# Surrogate-model predictions for materials that may not exist (not simulated directly)

Q: What does ML-r2SCAN meta-GGA give for hexagonal HoPS4 (space group P6222)?
A: The ion-clamped dielectric constant is 5.02.

Task: estimate the ML-HSE06 hybrid DFT result for monoclinic C12H4Br4O2 (space group P21/c).
Answer: ion-clamped dielectric constant 3.33

Q: What does ML-r2SCAN meta-GGA give for monoclinic Zn2Si3Au4Se10 (space group P21/c)?
A: The electronic contribution to the dielectric constant from r2SCAN is 6.27.

Q: What does ML-HSE06 hybrid DFT give for hexagonal CoCaOS (space group P63mc)?
A: The ion-clamped dielectric constant is 4.74.

Q: What does ML-r2SCAN meta-GGA give for monoclinic Ba2Sb2Te5 (space group C2)?
A: The ion-clamped dielectric constant is 13.9.

Q: What does ML-r2SCAN meta-GGA give for rhombohedral Ga2Sc2Ba3O9 (space group R32)?
A: The electronic contribution to the dielectric constant from r2SCAN is 3.94.

Q: What does ML-r2SCAN meta-GGA give for La24MoW3O48 (space group I23)?
A: The ion-clamped dielectric constant is 4.32.

Task: estimate the ML-r²SCAN and PBEsol+U result for Ag2MgSiS4 (space group Pmn21).
Answer: ion-clamped dielectric constant 5.58

Q: What does ML-HSE06 hybrid DFT give for tetragonal In31MnO32 (space group I4mm)?
A: The ion-clamped dielectric constant is 4.85.

Q: What does ML-HSE06 hybrid DFT give for monoclinic SnCl4·8H2O (space group C2/c)?
A: The ion-clamped dielectric constant is 2.44.

Task: estimate the ML-r²SCAN and r²SCAN+rVV10 result for monoclinic WCaSrBaO6 (space group Cm).
Answer: ion-clamped dielectric constant 4.09

Q: What does ML-r2SCAN meta-GGA give for monoclinic Ti5Lu3BiO16 (space group C2/m)?
A: The ion-clamped dielectric constant is 5.58.

Q: What does ML-r2SCAN meta-GGA give for Ba(OH)I (space group Cmc21)?
A: The ion-clamped dielectric constant is 3.27.

Q: What does ML-r2SCAN meta-GGA give for tetragonal Zn4As2O (space group I4/mmm)?
A: The electronic contribution to the dielectric constant from r2SCAN is 12.5.

Q: What does ML-r²SCAN+U and HSE06 give for monoclinic Ti3O5 (space group C2)?
A: The ion-clamped dielectric constant is 6.28.

Q: What does ML-HSE06 hybrid DFT give for monoclinic VCsP2S7 (space group C2)?
A: The ion-clamped dielectric constant is 4.43.